Estimated by a model fitted to DFT

* Hf-terminated SrHfO3(010)–V(110) interface: ML-estimated r²SCAN+rVV10 (remark: this method failed a lab check: a work of adhesion's change between two substrates) interfacial cleavage energy 2.02 J/m2
* P63/mcm Hf5Si3(0001) on P-3m1 CaMg2Sb2(0001): ML-estimated r²SCAN+rVV10 (remark: this method failed a lab check: work of separation) work of separation (WoS) 2.47 J/m2
* TiSi2(010) [Fddd] covered by LiGa(111): ML-estimated r²SCAN+rVV10 work of separation (WoS) 1.36 J/m2
* R-3m AgScO2(0001) on Pnma BaH2(001): ML-estimated r²SCAN+rVV10 work of separation (WoS) 2.34 J/m2
* V6Si5(110) covered by ZrGe2(001): ML-estimated r²SCAN+rVV10 work of separation (WoS) 2.72 J/m2
* RuP2(001) covered by Mo(110): ML-estimated r²SCAN+rVV10 (remark: this method failed a lab check: work of separation) work of separation (WoS) 3.99 J/m2
* CaTiO3(100) covered by SiGe(110): ML-estimated r²SCAN+rVV10 work of separation (WoS) 1.83 J/m2
* cubic GaN(111)B covered by cubic HfO2(111): ML-estimated r²SCAN+rVV10 work of separation (WoS) 3.08 J/m2